Surrogate-model predictions (not calculations)

formula; symmetry; system; theory; result
lanthanum orthovanadate; I41/a, No. 88; at 300 kelvin; ML-r2SCAN meta-GGA; 90% thermal conductivity accumulation frequency 227 cm-1
ZnLiP3O9; P212121, No. 19; -; ML-r2SCAN meta-GGA; average phonon frequency 523 cm-1